Task: estimate the ML-r²SCAN+U result for Mg₃₀CdFeCu₄O₃₆ [Pnma].
Answer: hole mass 14.8 m_e

Q: What does an ML model of a dielectric-dependent hybrid + SOC give for the Sr₀.₅Pb₀.₅TiO₃/PbTiO₃ heterojunction, (001) orientation, at the in-plane lattice constant of SrTiO₃ (remark: this method failed a lab check)?
A: The hole barrier from the first layer into the second is -0.01 eV.

Q: What does ML-r²SCAN+rVV10 with HSE06 band edges give for Fm-3m Au(100) on I222 Ag2BaSnSe4(010) (remark: this method failed a lab check)?
A: The electron barrier is 0.78 eV.

Task: estimate the ML model of a dielectric-dependent hybrid + SOC result for the β-(Al₀.₃₇₅Ga₀.₆₂₅)₂O₃/β-Al₀.₂₅In₀.₂₅Ga₁.₅O₃ heterojunction, (001) orientation, at the in-plane lattice constant of β-Al₀.₂₅Ga₁.₇₅O₃ (remark: this method failed a lab check).
Answer: hole barrier from the first layer into the second -0.07 eV